# Properties predicted by machine learning

Q: What does ML-DFT (r2SCAN) give for Co7Cr in No. 13?
A: The single-crystal elastic constant C66 is 118.1 GPa.

Q: What does ML-DFT (r2SCAN) give for GaYTi in No. 107?
A: The single-crystal elastic constant C66 is 64.4 GPa.

Q: What does ML-r2SCAN+rVV10 give for C10H11WNO8 in P-1?
A: The single-crystal elastic constant C66 is 10.5 GPa.

Task: estimate the ML-r2SCAN+rVV10 result for SnY4As2 in No. 63.
Answer: single-crystal elastic constant C66 60.6 GPa

Task: estimate the ML-DFT (r2SCAN) result for Zn3CaO4 in No. 31.
Answer: single-crystal elastic constant C66 26.3 GPa

Q: What does ML-DFT (r2SCAN) give for Hf2Rb7Se2 in No. 44?
A: The single-crystal elastic constant C66 is 3.3 GPa.

Q: What does ML-r2SCAN+U give for Sr2TeSbO6 in I4/m?
A: The single-crystal elastic constant C66 is 48.7 GPa.

Task: estimate the ML-r2SCAN+rVV10 result for Ni3NbP3 in No. 59.
Answer: single-crystal elastic constant C66 74.8 GPa

Task: estimate the ML-DFT (r2SCAN) result for GaEu4Mg3Ba2 in No. 47.
Answer: single-crystal elastic constant C66 19.5 GPa

Task: estimate the ML-DFT (r2SCAN) result for CoNiTe in No. 69.
Answer: single-crystal elastic constant C66 39.7 GPa

Task: estimate the ML-DFT (r2SCAN) result for In2PdY2 in No. 12.
Answer: single-crystal elastic constant C66 35.8 GPa

Q: What does ML-DFT (r2SCAN) give for Re3NbB4 in No. 38?
A: The single-crystal elastic constant C66 is 246.0 GPa.

Task: estimate the ML-DFT (r2SCAN) result for Al2Sr2Ge2N in No. 12.
Answer: single-crystal elastic constant C66 35.8 GPa

Task: estimate the ML-DFT (r2SCAN) result for FeZn2Nb3O3 in No. 127.
Answer: single-crystal elastic constant C66 96.6 GPa

Q: What does ML-DFT (r2SCAN) give for Cu4GaGe3 in Pmm2?
A: The single-crystal elastic constant C66 is 51.5 GPa.

Q: What does ML-DFT (r2SCAN) give for Cr4RuC4 in No. 87?
A: The single-crystal elastic constant C66 is 144.9 GPa.

Q: What does ML-DFT (r2SCAN) give for RuP in No. 2?
A: The single-crystal elastic constant C66 is 111.5 GPa.

Task: estimate the ML-DFT (r2SCAN) result for CsTcO4 in Pnma.
Answer: single-crystal elastic constant C66 7.1 GPa

Task: estimate the ML-DFT (r2SCAN) result for Cr3Ti3Pr3Ge9B2 in No. 55.
Answer: single-crystal elastic constant C66 90.0 GPa

Task: estimate the ML-r2SCAN+U result for CoV3H4S6O2 in No. 62.
Answer: single-crystal elastic constant C66 25.3 GPa

Q: What does ML-DFT (r2SCAN) give for Hg2Pt2Sr in No. 62?
A: The single-crystal elastic constant C66 is 23.1 GPa.

Q: What does ML-DFT (r2SCAN) give for Al3FeSc2YGe2 in No. 38?
A: The single-crystal elastic constant C66 is 92.9 GPa.

Task: estimate the ML-DFT (r2SCAN) result for MnSi4P4 in No. 1.
Answer: single-crystal elastic constant C66 98.0 GPa

Q: What does ML-DFT (r2SCAN) give for SrIrSn2Ge in I4mm?
A: The single-crystal elastic constant C66 is 36.9 GPa.